Estimates, from a fitted model

# ML-estimated smallest direct gap [electronvolts]; ML-estimated Debye temperature [K]; ML-estimated volume per atom [Å³ per atom]; ML-estimated incompressibility [GPa]
Sn₀.₉In₀.₁O (tin indium oxide) 2.19 276 18.28 42.5
Ga0.3In0.7N 1.74 443 14.09 144
Re₅O₁₆N 2.65 278 14.62 77
Cs₂OsI₆ (cesium osmium iodide) 0.58 91.0 41.4 11.6
Ba₀.₅₇Sr₀.₄₃TiO₃ (barium strontium titanium oxide) 3.72 456 12.42 141
Sn0.97In0.03Se 0.96 193 27.0 33.5
MgSnAs₂ (magnesium tin arsenide) 1.38 265 27.1 54
CrSnTe3 (R-3) 0.83 183 28.9 33.1
BBaInS4 3.49 238 24.0 33.2
Sn₀.₉₆In₀.₀₄S (tin indium sulfide) 1.26 219 24.7 32.8
Ag₂BiCl₅ (silver bismuth chloride) 3.53 136 25.4 26.0
Cs2AgBiBr2.3I3.7 2.19 123 40.6 20.1
AgInCl₄ (silver indium chloride) 4.27 145 26.2 18.6
Eu₃Ag₂Sn₁.₅Si₀.₅S₈ 2.24 220 23.6 46.8
InP₀.₉₆Sn₀.₀₄ 1.52 297 25.5 68
CaMg₃Ti₄O₁₂ (calcium magnesium titanium oxide) 4.24 708 10.25 184